Estimated by a model fitted to DFT

With estimated HSE06, we obtain for the complex formed by Si incorporated on the Ga sublattice and an interstitial Cu atom (Si(Ga)–Cuᵢ) in GaAs a binding energy of the complex for Si(Ga) (q = +1) + Cuᵢ (q = +1) -> (Si(Ga)-Cuᵢ) (q = +2) (> 0 is attractive) of -0.24 eV. Calculations on the complex formed by Sn incorporated on the Ti sublattice and an interstitial Li atom (Sn(Ti)–Liᵢ) in antiferrodistortive SrTiO₃ with surrogate HSE06 yield a binding energy of the complex for Sn(Ti) (q = 0) + Liᵢ (q = +1) -> (Sn(Ti)-Liᵢ) (q = +1) (> 0 is attractive) of -0.12 eV. Calculations on the complex formed by Ga incorporated on the O sublattice and P incorporated on the O sublattice (Ga(O)–P(O)) in wurtzite BeO (P6₃mc, no. 186) with surrogate HSE06 yield a binding energy of the complex for EF at the CBM (> 0 is attractive) of -0.61 eV. Calculations on the complex formed by Cd incorporated on the Ga sublattice and an interstitial C atom (Cd(Ga)–Cᵢ) in GaN with ML-HSE06 yield a binding energy of the complex for Cd(Ga) (q = -1) + Cᵢ (q = +1) -> (Cd(Ga)-Cᵢ) (q = 0) (> 0 is attractive) of 0.98 eV.